Estimates, from a fitted model

For each compound: ML-estimated fundamental band gap [eV]; ML-estimated volume per atom [Å³]; ML-estimated static dielectric constant ε_s; ML-estimated compression modulus [GPa]
CsNi0.95Cu0.05I3 | 1.3 37 7.2 14.6
Te0.594As0.006PbSe0.35O0.05 (Fm-3m) | 0.31 31 356 44.7
In0.18Ga0.82As | 1.2 24 13.4 70
BaCa0.97Zn0.03SiS4 | 4.0 25 11.4 40.3
Ag5CsO3 | 1.7 20 9.2 41.2
InNaS6Te2 (Pbca) | 2.0 25 17.7 23.6
MnPSYb | 0.8 19.6 16.0 68
AgScSrTe3 | 1.1 29 18.1 41.3
FePSO0.08Se1.92 | 1.4 22 9.8 31.9
Al0.85In0.15P | 2.4 21 10.1 84
K2ZnSn2S0.1Se5.9 | 1.9 30 9.7 18.8
LiSb3Si2 | 0.9 27 14.0 45.9
Zn1.1Ga1.8Ge0.094Pt0.006O4 | 4.4 10.7 9.9 183
Rb0.2Na0.8H2I3O9 | 4.2 14.0 8.4 28.3
DyYbO3 | 4.4 13.6 20.0 156
Cs10Zn4Si3.6Ge0.4S17 | 3.7 30 7.4 20.2
CaS0.1Ag0.9P (P-62m) | 1.0 20 19.5 71
CCa2Cl2N2 | 5.5 18.9 6.9 48.5
Al0.94Hg0.1Sb0.9Te0.06 | 1.4 29 14.3 55
RbI0.85Br0.15 | 5.7 48 4.88 11.9
LiNdO8S2 (P2_1/c) | 7.4 12.4 8.5 64
CuK2Te4V | 0.9 33 10.6 17.3
TlErSe1.94O0.06 (R-3m) | 1.5 28 24.5 43.9
CdO11Ta2V2 | 2.6 14.3 18.8 93
CH6BBa4Cl3 | 3.5 19.8 8.5 30.3
K3NaSn3Te8 | 1.2 36 12.4 14.8
CuPO3 | 3.6 12.7 6.0 34.3
BaKP0.3Sb0.7 (P-62m) | 1.2 38 15.6 24.1
La5Cu6.33S7O3.75Te0.25 | 2.2 17.7 18.5 83
K3Bi2BBr12 | 2.7 34 10.4 12.6
Na2CdO2 | 2.9 14.0 10.0 66
Sb2.25Ru0.75Fe5O12 | 1.7 11.1 16.1 171